Compound	Symmetry	Method	Reflectance at 450 nm [%]
AlVNi4Se12	C2/m	ML-r2SCAN+rVV10	45.5
Ti21V3Sn7PtN8	Cm	ML-r²SCAN	48.9